ML-r²SCAN and r²SCAN+rVV10 predicts that H25C19S4N13 (space group No. 2) has a static dielectric constant of 4.24. ML-r²SCAN+rVV10 predicts that Mg2GaCr3S8 (space group No. 166) has a shear modulus of 34.8 GPa. ML-r2SCAN gives a neutral cesium vacancy (V_Cs) in Cs2Cu(H2Re2O7)2·2H2O (space group No. 2) (μ_Cs at the Cs-rich limit) a formation energy of 3.59 eV. ML-r²SCAN+rVV10 predicts that AgH12C10SN7O9 (space group No. 1) has a bulk modulus of 21.8 GPa. an ML model of a dielectric-dependent hybrid + SOC predicts that the junction between β-Al1.25Ga0.75O3 and β-Al0.5In0.25Ga1.25O3 on a (001) β-In0.25Ga1.75O3 substrate (remark: this method failed a lab check) has an electron barrier from the first layer into the second of -0.84 eV. ML-r2SCAN predicts that Ti3SiC2 on Ge(001) has an interface energy of -0.47 J/m². ML-r2SCAN predicts that the (210) surface of In3ReTe (space group Pm-3m) has a surface energy of 0.60 J/m². ML-HSE06 predicts that Li2PaBr6 (space group No. 31) has a predicted band gap of 3.31 eV. ML-r²SCAN with HSE06 band edges predicts that the Hf5Sn3/GaN(10-10) interface (remark: this method failed a lab check) has an electron barrier of 0.62 eV. ML-r²SCAN+rVV10 gives hcp Tl(10-11) grown on B2 VTc(100) (remark: this method failed a lab check) a work of separation of 2.59 J/m². ML-r²SCAN+rVV10 gives a film of Rh(001) on YB2(10−11) (aluminium diboride type) (remark: this method failed a lab check) a work of separation of 4.45 J/m². ML-r²SCAN+U gives SrZnO2 (space group Cmcm) a mean linear thermal expansion at 300 K of 11.6 ppm/K. ML-r²SCAN+rVV10 predicts that Al0.52La0.28Zr0.2O1.6 glass (remark: a learned potential made the glass) has a formation energy of -3.50 eV/atom. ML-r²SCAN+rVV10 with HSE06 band edges gives a tetragonal SnO2(100)/hexagonal MoSe2(0001) heterostructure a valence offset (film less substrate) of -3.09 eV. ML-r²SCAN+rVV10 with HSE06 band edges predicts that I4/mmm Sr3Ti2O7(001) on P21/c Sr3WO6(001) has a valence offset (film less substrate) of 0.65 eV. ML-r²SCAN+rVV10 gives Cs4Rb9Hf2Np3Se18 (space group No. 1) a mean electron effective mass of 9.3 electron masses. ML-HSE06 + SOC predicts that the junction between GaAs0.125Sb0.875 and In0.8125Al0.1875As on a (001) InP substrate (remark: this method failed a lab check) has a hole barrier from the first layer into the second of 0.77 eV. ML-r²SCAN+rVV10 with HSE06 band edges predicts that a monoclinic TaON(11-1)/cubic RuGe(110) heterostructure has a valence offset (film less substrate) of -2.33 eV. ML-r²SCAN with hybrid band edges predicts that the GaN–a-P0.8B0.2O1.67N0.42 interface (remark: a learned potential made the glass; this method failed a lab check) has an electron barrier of 4.47 eV. ML-r2SCAN gives Li4La8MgAlGa4 (space group No. 166) a formation energy of -0.37 eV per atom. ML-r²SCAN+rVV10 predicts that fcc Au(110) grown on tetragonal Bi2OS2(001) (remark: this method failed a lab check) has a work of separation of 0.98 J/m². ML-r²SCAN+rVV10 predicts that Ti5Te2Se3S5 (space group C2) has a bulk modulus of 33.4 GPa. ML-r²SCAN+rVV10 gives amorphous Co24N31Ti25H20 at 2.419 g/cm³ (remark: a learned potential made the glass) a Young's modulus of 186 GPa. ML-r²SCAN+rVV10 with HSE06 band edges predicts that a film of Sb(0001) on YF3(010) (β-YF3 type) has an electron barrier of 3.97 eV. ML-r²SCAN+rVV10 with HSE06 band edges predicts that a film of Ni(001) on MgO(110) (rock salt type) has an electron barrier of 3.13 eV. ML-r2SCAN gives Ba2InGa3Si4 (space group P-4m2) a shear modulus of 29.5 GPa. ML-r²SCAN+rVV10 predicts that Te0.73Nb0.18La0.09O2.045 glass (remark: a learned potential made the glass) has a formation energy of -1.68 eV/atom. ML-r²SCAN+rVV10 predicts that FeS (2L) (remark: this method failed a lab check) has a work of separation of 0.329 J/m². an ML model of a learned potential gives Ta0.71Ge0.29O2.355 glass a density of 5.59 g/cm³. ML-r2SCAN predicts that Na3Cd2OsO6 (space group No. 12) has a static dielectric constant of 13.0. ML-r²SCAN+rVV10 predicts that S and Mn on each other's sites in CuMnS2 (space group No. 12) (charge: 0) has an energy to exchange two nearby atoms of 3.30 eV. ML-r2SCAN predicts that Ca2GdO3 (space group No. 164) has a predicted band gap of 0.00 eV.